Within ML-HSE06 + spin-orbit coupling, Al0.875Ga0.125As0.0625Sb0.9375/GaSb on InAs(110) (remark: this method failed a lab check) is found to have a valence band offset ΔEv (positive if lower in GaSb) of -0.42 eV.
In0.3125Ga0.6875As0.75Sb0.25/In0.75Al0.25As0.4375P0.5625 on InP(001) was studied in ML-HSE06 + spin-orbit coupling (remark: this method failed a lab check), where its valence band offset ΔEv (positive if lower in In₀.₇₅Al₀.₂₅As₀.₄₃₇₅P₀.₅₆₂₅) equals 0.62 eV.
Within ML-HSE06 + spin-orbit coupling, the interface of InAs with In₀.₁₈₇₅Al₀.₈₁₂₅As₀.₆₂₅Sb₀.₃₇₅ on InP(001) (remark: this method failed a lab check) is found to have a valence band offset ΔEv (positive if lower in In₀.₁₈₇₅Al₀.₈₁₂₅As₀.₆₂₅Sb₀.₃₇₅) of 0.11 eV.
In0.25Ga0.75As0.25Sb0.75/GaSb on InP(001) was studied in ML-HSE06 + spin-orbit coupling (remark: this method failed a lab check), where its valence band offset ΔEv (positive if lower in GaSb) equals -0.11 eV.
Hg0.375Cd0.625S/Al0.25Ga0.75As0.25Sb0.75 on GaAs(001) was studied in ML-HSE06 + spin-orbit coupling (remark: this method failed a lab check), where its valence band offset ΔEv (positive if lower in Al₀.₂₅Ga₀.₇₅As₀.₂₅Sb₀.₇₅) equals -1.64 eV.
Within ML-HSE06 + spin-orbit coupling, the interface of In₀.₈₇₅Al₀.₁₂₅P with In₀.₁₈₇₅Al₀.₅₆₂₅Ga₀.₂₅As on InP(001) (remark: this method failed a lab check) is found to have a valence band offset ΔEv (positive if lower in In₀.₁₈₇₅Al₀.₅₆₂₅Ga₀.₂₅As) of -0.29 eV.
Within ML-HSE06 + spin-orbit coupling, the interface of AlAs with In₀.₁₈₇₅Al₀.₈₁₂₅P on GaAs(001) (remark: this method failed a lab check) is found to have a valence band offset ΔEv (positive if lower in In₀.₁₈₇₅Al₀.₈₁₂₅P) of 0.30 eV.
GaAs0.5Sb0.5/In0.5625Al0.4375P on InP(001) was studied in ML-HSE06 + spin-orbit coupling (remark: this method failed a lab check), where its valence band offset ΔEv (positive if lower in In₀.₅₆₂₅Al₀.₄₃₇₅P) equals 0.92 eV.
Within ML-HSE06 + spin-orbit coupling, the interface of In₀.₅Ga₀.₅P with In₀.₄₃₇₅Ga₀.₅₆₂₅P on In₀.₃₁₂₅Ga₀.₆₈₇₅As₀.₅P₀.₅(001) (remark: this method failed a lab check) is found to have a valence band offset ΔEv (positive if lower in In₀.₄₃₇₅Ga₀.₅₆₂₅P) of -0.03 eV.
Within ML-HSE06 + spin-orbit coupling, the interface of In₀.₀₆₂₅Al₀.₉₃₇₅N with In₀.₀₆₂₅Al₀.₆₈₇₅Ga₀.₂₅N on GaN(10−10) (remark: this method failed a lab check) is found to have a valence band offset ΔEv (positive if lower in In₀.₀₆₂₅Al₀.₆₈₇₅Ga₀.₂₅N) of -0.19 eV.
Within ML-HSE06 + spin-orbit coupling, the interface of CdS₀.₈₇₅Se₀.₁₂₅ with Al₀.₅Ga₀.₅As₀.₀₆₂₅Sb₀.₉₃₇₅ on GaSb(001) (remark: this method failed a lab check) is found to have a valence band offset ΔEv (positive if lower in Al₀.₅Ga₀.₅As₀.₀₆₂₅Sb₀.₉₃₇₅) of -1.56 eV.
the interface of ZnTe with In₀.₇₅Al₀.₀₆₂₅Ga₀.₁₈₇₅P on InAs(001) was studied in ML-HSE06 + spin-orbit coupling (remark: this method failed a lab check), where its valence band offset ΔEv (positive if lower in In₀.₇₅Al₀.₀₆₂₅Ga₀.₁₈₇₅P) equals 0.13 eV.
the interface of In₀.₆₈₇₅Al₀.₃₁₂₅As with Al₀.₂₅Ga₀.₇₅As₀.₂₅Sb₀.₇₅ on InAs₀.₆₈₇₅P₀.₃₁₂₅(001) was studied in ML-HSE06 + spin-orbit coupling (remark: this method failed a lab check), where its valence band offset ΔEv (positive if lower in Al₀.₂₅Ga₀.₇₅As₀.₂₅Sb₀.₇₅) equals -0.54 eV.
Within ML-HSE06 + spin-orbit coupling, the interface of In₀.₈₁₂₅Al₀.₁₈₇₅P with AlAs₀.₉₃₇₅Sb₀.₀₆₂₅ on InAs₀.₈₇₅P₀.₁₂₅(001) (remark: this method failed a lab check) is found to have a valence band offset ΔEv (positive if lower in AlAs₀.₉₃₇₅Sb₀.₀₆₂₅) of -0.18 eV.
the interface of Al₀.₈₇₅Ga₀.₁₂₅As with AlAs₀.₅P₀.₅ on Zn₀.₁₂₅Cd₀.₈₇₅Se(001) was studied in ML-HSE06 + spin-orbit coupling (remark: this method failed a lab check), where its valence band offset ΔEv (positive if lower in AlAs₀.₅P₀.₅) equals 0.16 eV.
the interface of In₀.₈₁₂₅Al₀.₁₈₇₅As with AlAs₀.₁₈₇₅Sb₀.₈₁₂₅ on GaSb(001) was studied in ML-HSE06 + spin-orbit coupling (remark: this method failed a lab check), where its valence band offset ΔEv (positive if lower in AlAs₀.₁₈₇₅Sb₀.₈₁₂₅) equals -0.15 eV.